Approximate values: calculated results with some random noise added.

In the approximate r2SCAN description of a C_N-Si_N pair in β-silicon nitride, the metastable (0/+) defect level above the top of the valence band is 0.17 eV.
The metastable (3−/2−) defect level above the top of the valence band obtained with approximate HSE06 for a N_O-W_Hf pair in monoclinic HZO (Pc, modeled as an ordered alloy) (remark: a level of N_O–W_Hf may be missing) is 5.1 eV.
If you need the metastable (2−/−) defect level above the top of the valence band for a Sc_Hf-Va_O pair in polar orthorhombic hafnium oxide (Pca21), approximate HSE06 gives 5.5 eV.
In the case of a Ta_Hf-O_i pair in monoclinic HZO (Pc, modeled as an ordered alloy) (remark: the host may rearrange around Ta_Hf–O_i(+3)), the metastable (2+/3+) defect level above the top of the valence band from approximate HSE06 is 0.82 eV.
Question: For Sr_Zr in baddeleyite (zirconia) (remark: the host may rearrange around Sr_Zr(0)), what is the metastable acceptor ionization energy (−/0) in approximate HSE06? Answer: about 1.47 eV.
For the metastable (0/+) defect level above the top of the valence band for a Cd_Ga-Va_N pair in gallium nitride, the approximate HSE06 value is 0.2 eV.
For reference, the approximate r2SCAN metastable (3−/2−) defect level above the top of the valence band for B on Be's site next to a vacancy of Be in wurtzite BeO (P63mc) is 6.75 eV.
Our approximate HSE06 estimate of the metastable (2+/3+) defect level above the top of the valence band for a Cl_O-Ta_Zr pair in monoclinic zirconia is about 0.24 eV.
In approximate HSE06, the metastable (3−/2−) defect level above the top of the valence band associated with Ba on Hf's site next to Sr on Hf's site in monoclinic HfO2 (P21/c) is about 2.77 eV.
For As on N's site next to C on Ga's site in wurtzite GaN (P63mc) (remark: As_N–C_Ga(+5) may not be converged; As_N–C_Ga can rearrange into a lower defect), approximate HSE06 gives the metastable (4+/5+) defect level above the top of the valence band as about 0.6 eV.
For reference, the approximate HSE06 metastable acceptor ionization energy (−/0) for Mg on Al's site next to Sr on La's site in rhombohedral LaAlO3 (R-3c) is about 0.85 eV.
What does approximate r2SCAN give for the metastable (2−/−) defect level above the top of the valence band of an Al_Zr-Mg_Hf pair in monoclinic HZO (Pc, modeled as an ordered alloy) (remark: the host may rearrange around Al_Zr–Mg_Hf(-1); Al_Zr–Mg_Hf can rearrange into a lower defect)? about 0.21 eV.
